Properties predicted by machine learning for materials that may not exist (not calculations).

ML-r2SCAN+rVV10 predicts that the hexagonal copper scandium oxide (11$\bar{2}$0)/spinel zinc chromite (111) interface has a shortest distance across of 1.91 Å.

ML-r2SCAN+rVV10 predicts that P4/mmm TiAl(001) on I4/mmm Pt2Si(100) has a shortest distance across of 2.53 Å.

ML-r2SCAN+rVV10 gives the cubic KHgF$_{3}$(100)/hexagonal Ti$_{2}$GaC(0001) interface a shortest distance across of 2.01 Å.

ML-r2SCAN+rVV10 predicts that the rhombohedral KLaO$_{2}$(10$\bar{1}$4)/wurtzite-derived Zn$_{2}$PN$_{3}$(100) interface has a shortest distance across of 1.94 Å.